Estimates, from a fitted model

Columns: ML-estimated shear modulus [GPa]; ML-estimated Debye temperature [K]; ML-estimated total thermal conductivity [W/m·K]; ML-estimated ΔH_f [eV/atom]
Yb3Si9B36C, 116 805 17 -0.27
La3Co2, 12.8 155 1.0 -0.12
Ti2SeC, 108 621 21 -1.21
Ho2Mg3SiSe4S4, 28.2 281 1.3 -1.64
Dy2SrGa2O7, 77 478 2.9 -3.14
Yb6Ge6C4S4O23, 35.2 340 2.9 -2.26
LiGaSi0.06Ge1.94Se6, 16.0 219 1.1 -0.65
Cu4Mn3Si, 61 377 18 -0.12